Estimates from a network trained on simulations for known or invented materials

Calculations on hexagonal AlCdLa₃S₇ in P6₃ with ML-r2SCAN yield an effective mass of a hole (m*h) of 1.6 m₀.
Calculations on Mg10Bi4Sb6Se15O10 in P-1 with ML-r2SCAN yield an effective mass of a hole (m*h) of 0.8 m₀.